Q: What does ML-HSE06 give for Na2TlFe2HgF9 [Immm]?
A: The estimated bandgap energy is 2.19 eV.